Formula  Symmetry  Theory  Shear modulus G [GPa]
monoclinic Cu$_{6}$NiGe$_{2}$W$_{3}$S$_{18}$  P2/c, no. 13  ML-r2SCAN+rVV10  15.7
tetragonal Pt$_{5}$HfAs  P4/mmm, no. 123  ML-r2SCAN  56
orthorhombic InRh$_{2}$Hf$_{2}$  Immm, no. 71  ML-r2SCAN  43.6
cubic Ti$_{6}$CaMgN$_{8}$  Fm-3m, no. 225  ML-r2SCAN  194
Ba4Zn2In  R-3m  ML-r2SCAN  9.4
tetragonal Al$_{4}$Ga$_{2}$MnNb  P4/mmm, no. 123  ML-r2SCAN  77
Sr2ZnGe2Se7  P-421m  ML-r2SCAN+rVV10  19.0
monoclinic ordered MgSnAs$_{0.5}$P$_{1.5}$  C2, no. 5  ML-r2SCAN  28.6
HfInB  P-3m1  ML-r2SCAN  68
tetragonal SnY$_{2}$Se  I4$_{1}$/amd, no. 141  ML-r2SCAN  41.0
tetragonal Pb$_{8}$Rh$_{8}$CoZr$_{8}$Li  P-42m, no. 111  ML-r2SCAN  54
triclinic C$_{12}$H$_{12}$F$_{3}$NO$_{3}$S  P1, no. 1  ML-r2SCAN+rVV10  5.2